Estimated by a model fitted to DFT

compound & space group & system & functional & result \\
\hline
InGaZnO4 & P2/m & N on O's site next to Si on Zn's site, an ordered alloy & ML-predicted HSE06 & binding energy in the neutral charge state 2.16 eV \\
HfZrO4 & Pc & 1NN complex of one N atom in place of a host O atom with a vacant Zr site, an ordered alloy & ML-HSE06 & binding energy in the neutral charge state 4.79 eV \\
β-Si3N4 & P63/m & interstitial Mn next to the P_Si substitutional defect & ML-predicted HSE06 & binding energy associated with P_Si(+1) + Mn_i(+1) → P_Si–Mn_i(+2) -0.33 eV \\
AlN & - & Ge atom at an interstitial site in the +2 charge state, wurtzite & ML-r2SCAN & activation energy for migration 1.04 eV \\